Surrogate-model predictions

According to ML-predicted r2SCAN+rVV10, a film of P41212 Ti5Si4(001) on Pn-3m Ag2O(100) (remark: this method failed a lab check: work of separation) has a work of separation of 4.94 J/m². According to ML-predicted r2SCAN+rVV10, a film of Fm-3m InTe(100) on R-3m AgScO2(01-12) (remark: this method failed a lab check: work of separation) has a work of separation of 0.65 J/m². At the ML-predicted r2SCAN+rVV10 level, a film of P21/c As2Se3(010) on F-43m CuI(110) shows a work of separation of 0.33 J/m². According to ML-predicted r2SCAN+rVV10, Pm-3m YbHg(100) on R-3m PtCoO2(01-12) has a work of separation of 3.04 J/m².